The (11-1) surface of MnCd4 (Cm) was studied in ML-RPBE, where its hydrogen adsorption energy calculated with the RPBE functional equals 0.23 eV.
the (001) As1 Ca2 Cl3 Eu1 surface (P4/mmm) was studied in ML-r2SCAN meta-GGA, where its r²SCAN adsorption energy of OOH equals 2.97 eV.
the (111) As2 O5 surface (C2/c) was studied in ML-r2SCAN meta-GGA, where its r²SCAN adsorption energy of OOH equals 4.39 eV.
the (130) N2 Nb1 Ti4 surface (Cmcm) was studied in ML-RPBE, where its H2O adsorption energy (RPBE) equals -0.96 eV.
Within ML-r2SCAN meta-GGA, the (20-1) surface of Ca6Pt2N (C2/m) is found to have a r²SCAN adsorption energy of CO of -1.39 eV.
Within an ML model of the study of adsorption in HSE06+D4 (starting from r²SCAN's structures), the (111) surface of CaAu11Sc (C2/m) is found to have an adsorption energy ΔE_S calculated with HSE06+D4 of -1.34 eV.
Within ML-r2SCAN meta-GGA, the (104) Ca1 Ge1 N1 Ni1 surface (P4/nmm) is found to have a r²SCAN adsorption energy of NH3 of -0.96 eV.
The (110) surface of Co2FeZn (Fm-3m) was studied in ML-RPBE, where its hydrogen adsorption energy calculated with the RPBE functional equals -0.61 eV.
The (100) surface of BaInGa2Ge (Imm2) was studied in an ML model of the study of adsorption in HSE06+D4 (starting from r²SCAN's structures), where its HSE06-D4 adsorption energy of COOH equals -1.27 eV.
Within an ML model of the study of adsorption in HSE06 (starting from r²SCAN's structures), the (110) CsLiSeO3·2H2O surface (Cm) is found to have a HSE06 adsorption energy of F of 1.29 eV.
Within ML-RPBE, the (001) surface of Ta7BiP (C2/m) is found to have a hydrogen adsorption energy calculated with the RPBE functional of -0.53 eV.
the (010) Hf1 Mo1 Te2 surface (Pmna) was studied in ML-r2SCAN meta-GGA, where its r²SCAN adsorption energy of OH equals -0.35 eV.
the (0001) B1 Sc1 W1 surface (P-3m1) was studied in ML-RPBE, where its carbon adsorption energy calculated with the RPBE functional equals 1.66 eV.
Within ML-r2SCAN meta-GGA, the (131) surface of HfAl5 (Cmmm) is found to have a meta-GGA (r2SCAN) adsorption energy for *N of -1.66 eV.
Within ML-RPBE, the (012) surface of La2NiGa2 (Pmmn) is found to have an OH adsorption energy (RPBE) of -1.74 eV.
the (001) Mg1 Pd2 Sr2 surface (Immm) was studied in ML-RPBE, where its oxygen adsorption energy calculated with the RPBE functional equals -1.15 eV.
Within ML-RPBE, the (130) Al1 Au2 Sc1 surface (Cmcm) is found to have an OH adsorption energy (RPBE) of -1.54 eV.
the (110) Lu1 Ni2 Ru3 Ti3 Y1 Zn3 surface (I4mm) was studied in ML-RPBE, where its OH adsorption energy (RPBE) equals -1.63 eV.
the (101) Cr1 Fe4 Ga1 surface (Imma) was studied in ML-RPBE, where its CO adsorption energy (RPBE) equals -1.68 eV.
Within an ML model of the study of adsorption in HSE06 (starting from r²SCAN's structures), the (10-110) Hf1 Si5 Zr4 surface (R-3m) is found to have a HSE06 adsorption energy of H of -0.28 eV.
Within ML-BEEF-vdW, on RPBE's structures, the (101) Cu1 S3 Sn1 Y1 surface (Ama2) is found to have an OH adsorption energy (BEEF-vdW) of -0.18 eV.
the (001) Mg1 Ti1 surface (P4/nmm) was studied in ML-r2SCAN meta-GGA, where its r²SCAN adsorption energy of COOH equals -1.80 eV.
Within an ML model of the study of adsorption in HSE06 (starting from r²SCAN's structures), the (0001) In12 Pt5 Zn18 surface (P63/m) is found to have a HSE06 adsorption energy of H of -0.10 eV.
Within ML-RPBE, the (3-2-12) B6 C4 Sc3 Ta3 surface (R3) is found to have a hydrogen adsorption energy calculated with the RPBE functional of -0.77 eV.
Within ML-r2SCAN meta-GGA, the (112) Ce1 Cu6 Si2 surface (P4/mmm) is found to have a r²SCAN adsorption energy of NH3 of -1.05 eV.
Within ML-RPBE, the (001) In2 La1 Te4 surface (Cm) is found to have a nitrogen adsorption energy calculated with the RPBE functional of 1.10 eV.
Within an ML model of the study of adsorption in HSE06 (starting from r²SCAN's structures), the (10-10) Mn3 O8 Sr2 surface (P63mc) is found to have an OH adsorption energy (HSE06) of 1.01 eV.
Within an ML model of the study of adsorption in HSE06+D4 (starting from r²SCAN's structures), the (110) As2 O7 V1 surface (Fdd2) is found to have a HSE06-D4 adsorption energy of H2O of -1.29 eV.
Within ML-r2SCAN meta-GGA, the (100) Al4 Ga1 Sb5 surface (Imm2) is found to have a meta-GGA (r2SCAN) adsorption energy for *H of 0.52 eV.
the (100) B16 Ir5 surface (Pmma) was studied in ML-r2SCAN meta-GGA, where its meta-GGA (r2SCAN) adsorption energy for *H equals -0.90 eV.
Within an ML model of the study of adsorption in HSE06+D4 (starting from r²SCAN's structures), the (111) Bi1 K1 La1 Na1 O5 surface (P4/nmm) is found to have an adsorption energy ΔE_S calculated with HSE06+D4 of -0.19 eV.
The (0001) surface of RuGe (P6/mmm) was studied in ML-RPBE, where its sulfur adsorption energy calculated with the RPBE functional equals -1.18 eV.